ML estimates for possibly hypothetical materials (not first-principles results).

Formula; Space group; Case; Theory; Remark; Result
Tl3Bi8Te4Se; #146; -; ML-r2SCAN+rVV10; -; αV/3 at room temperature 18.2 ppm/K
amorphous As81Y19 oxide; -; -; an ML model of a learned potential; -; specific mass 3.84 g/cm^3
BaIn2Sb2; P63/mmc; -; ML-r2SCAN+rVV10; -; heat of formation -0.66 eV per atom
MgZr(BO3)2; #148; (01-12) slab, from the bulk band edges; ML-DFT-r2SCAN; -; IP 8.53 eV
Cs2Y2Np3Se9; Cm; -; ML-r2SCAN+rVV10; without LO-TO splitting; top zone-centre optical mode 205 cm⁻¹
Ca4ZnSi2N6; Fddd; N vacancy; ML-DFT-HSE06; further charges may be stable; trap level Et − Ev (0/-1) 3.03 eV
LiCd2GaTe4; #31; 300 K; ML-DFT-r2SCAN; -; lattice thermal conductivity κl in the absence of isotopic disorder 2.97 W m⁻¹ K⁻¹
YScO3; Pnma; Zr on Y's site; ML-DFT-HSE06; further charges may be stable; trap level Et − Ev (+1/0) 5.12 eV
non-crystalline tin indium tungsten aluminum oxide (In/(Sn+In+W+Al) = 0.22, W/(Sn+In+W+Al) = 0.17, Al/(Sn+In+W+Al) = 0.12); -; -; ML-DFT-r2SCAN; a learned potential made the glass; static dielectric constant 14.2
Ba3Te2O9; #167; -; ML-DFT-r2SCAN; -; estimated bandgap 3.49 eV
AgAuInScO4; P21/m; -; ML-DD-r2SCANH with spin-orbit coupling; -; estimated bandgap 2.39 eV
413 MAX phase AlTi4N3(0001)/hexagonal PrBr3(10-11) stack; -; -; ML-r2SCAN+rVV10; this method failed a lab check; W_sep 1.28 J m⁻²
Ca17HgSb6(BSe3)6; #157; -; ML-r2SCANh; -; estimated bandgap 1.46 eV
LiAg2PSe4; #121; -; ML-r2SCAN+rVV10; -; B0 45.1 GPa
SnPt; #156; (0001) slab; ML-DFT-r2SCAN; -; surface energy σ 1.05 J m⁻²
Ag4MoO5; #2; -; ML-DFT-r2SCAN; -; static relative permittivity 16.1